Estimates, from a fitted model

Columns: ML-estimated melting point T_m [K]; ML-estimated bulk modulus [GPa]
GaO is 1600 95
Au13Ga9 is 720 113
MgAgCl3 is 710 33.3
TlH3 is 370 19.0
SbF5 (space group P6_3/mmc) is 350 13.2
Mo10O29 is 1100 49.5
TiI6O23 is 630 34.6
Sc3Mg13 is 980 43.8
Sc2Se5O13 (space group P-1) is 920 27.9
ZnCsCl3 is 630 13.7
SnMg is 780 41.1
CeRb3Br6 is 940 14.2
Ag2.3P0.3S0.7 (space group Fm-3m) is 1000 69
Br3N is 250 8.0
LuGe2 is 1400 85
TbSbS is 1800 77
AgAs2 (space group C2/m) is 880 64
SnScLaO5 is 2200 150
Li2Y is 690 22.4
Ga2SrGeSe6 is 1100 38.7
DyS3Br3I3Au3 is 640 18.2
Eu2Ge2O7 is 1800 123
ZrGe3 is 1400 109
Bi2Te3O9 is 1000 41.3
BaSiS3 is 1400 30.5
Sn0.12Ca0.88S is 2000 62
HfLiTeN is 1800 78
FePd9 is 1600 189
Zn2Al is 770 80
Yb2Ni is 910 42.3
S4Os is 840 26.3
Cs2SiAs2S6 is 780 14.0